Output of a DFT surrogate:

At the ML-DFT-r2SCAN level, a (111) slab of Pd5Cr2Sb (space group #123) shows a WF of 4.38 eV.
According to ML-DFT-r2SCAN, the (100) surface of Fe2TaAl3 (space group P4/mmm) has a WF of 4.02 eV.
At the ML-DFT-r2SCAN level, the (001) surface of Rb5N4 (space group I4/m) shows a WF of 1.94 eV.
According to ML-DFT-r2SCAN, the (111) surface of Zr3TaSiC3 (space group P21/m) has a WF of 3.73 eV.
According to ML-DFT-r2SCAN, a (010) slab of Ca2PtGaO6 (space group #14) has a WF of 6.01 eV.
According to ML-r2SCAN+rVV10, a (021) slab of Ag3InSe4 (space group #12) has a WF of 5.40 eV.
At the ML-DFT-r2SCAN level, a (110) slab of MgNbGa4O (space group #59) shows a WF of 3.95 eV.
At the ML-DFT-r2SCAN level, the (101) surface of CaNi2Cd (space group Pnma) shows a WF of 2.81 eV.
According to ML-r2SCAN+rVV10, a (01-12) slab of Sc2PbGa (space group #166) has a WF of 3.78 eV.
According to ML-r2SCAN+rVV10, the (22-1) surface of Y4PTe2Se (space group P2/m) has a WF of 2.97 eV.
At the ML-DFT-r2SCAN level, the (103) surface of Ti3AlSi2 (space group P4/mmm) shows a WF of 4.28 eV.
At the ML-DFT-r2SCAN level, a (101) slab of HfCrB4 (space group #55) shows a WF of 4.31 eV.
According to ML-DFT-r2SCAN, a (0001) slab of WFe3 (space group #194) has a WF of 4.86 eV.
At the ML-r2SCAN+rVV10 level, a (10-10) slab of SrAl2Ge2 (space group #194) shows a WF of 3.09 eV.
According to ML-DFT-r2SCAN, a (011) slab of Ba5In8Ga2GeC (space group #69) has a WF of 3.12 eV.
According to ML-DFT-r2SCAN, a (110) slab of CaRh2P2 (space group #139) has a WF of 3.65 eV.